At the ML-r2SCAN shifted to the HSE06 gap level, K4ZnO3 (Cc) shows an estimated onset above band gap of 0.12 eV. At the ML-r2SCAN+U level, Cs2RbPuBr6 (P21/c, monoclinic) shows a universal anisotropy index of 1.1. At the ML-r2SCAN+rVV10 shifted to the HSE06 gap level, KLiPoCl6 (P312, trigonal) shows a Abbe number of 17. According to ML-r2SCAN, VN5 (P2/m, monoclinic) has a Young's modulus of 64 GPa.